Rough figures, taken from calculations and perturbed at random.

In this work, the work of separation for the R$\bar{3}$m LaSb$_{5}$O$_{12}$(10$\bar{1}$4)/R3m GeTe(11$\bar{2}$0) interface at the approximate r2SCAN+rVV10 level is 0.6 J/m².
System: the P6/mmm CoSn(0001)/P4/mbm Nb$_{3}$Si$_{2}$(110) interface; functional: approximate r2SCAN+rVV10; work of separation: about 4.6 J/m².
With exchange and correlation described by approximate r2SCAN+rVV10, the work of separation for Im-3m Cr(100) on Pm-3m BaSnO3(100) (remark: this method failed a lab check: work of separation) is about 3.20 J/m².
Checked the approximate r2SCAN+rVV10 work of separation for the P$\bar{4}$m2 InGaAs$_{2}$(100) [zincblende (110)]/P4$_{2}$/mnm MgF$_{2}$(110) interface and got 0.49 J/m².
When the Pm$\bar{3}$m LaPd$_{3}$(100)/Pm$\bar{3}$m Cu$_{3}$Au(100) interface is treated with approximate r2SCAN+rVV10, the work of separation is 4.0 J/m².
Q: What is the approximate r2SCAN+rVV10 work of separation for the Pm$\bar{3}$m CoAl(111)/R$\bar{3}$m Sr$_{3}$P$_{2}$O$_{8}$(0001) interface (remark: this method failed a lab check: work of separation)? A: 0.91 J/m².
The table lists the approximate r2SCAN+rVV10 work of separation for the Im$\bar{3}$m Ta(100)/P4/nmm ZrSiSe(001) interface as about 1.8 J/m².
The approximate r2SCAN+rVV10 result for the work of separation of K(110)/N-terminated ε-TaN-type TaN(11$\bar{2}$1) is 1.1 J/m².
Based on approximate r2SCAN+rVV10, the work of separation for Pd(111)/SnO2-terminated BaSnO$_{3}$(001) (remark: this method failed a lab check: a work of adhesion's change between two substrates) is estimated at 1.73 J/m².
The value we adopt for the approximate r2SCAN+rVV10 work of separation of the P6/mmm TaB$_{2}$(0001)/Fd$\bar{3}$m LaRh$_{2}$(111) interface is about 4.44 J/m².
The approximate r2SCAN+rVV10 result for the work of separation of Sn(100)/YTaO$_{4}$(010) (remark: this method failed a lab check: a work of adhesion's change between two substrates) is 0.24 J/m².
The entry for the Fd$\bar{3}$m YIr$_{2}$(100)/P6$_{3}$/mmc Tb(10$\bar{1}$0) interface records the approximate r2SCAN+rVV10 work of separation as 4.0 J/m².
For reference, the approximate r2SCAN+rVV10 work of separation for the Fm$\bar{3}$m ZrN(100)/Ia$\bar{3}$ In$_{2}$O$_{3}$(100) interface (remark: this method failed a lab check: work of separation) is about 2.20 J/m².
Within the approximate r2SCAN+rVV10 approximation, the work of separation for the Immm LiC(101)/F$\bar{4}$3m InSb(110) interface takes the value about 0.5 J/m².
Within the approximate r2SCAN+rVV10 approximation, the work of separation for Cu3Au(111) on Nb2C(0001) (anti-CdI2 structure) takes the value 4.40 J/m².
In the case of Ti(0001)/corundum-type In$_{2}$O$_{3}$(01$\bar{1}$2) (remark: the interface didn't stay intact; this method failed its lab check), the work of separation from approximate r2SCAN+rVV10 is about 4.68 J/m².
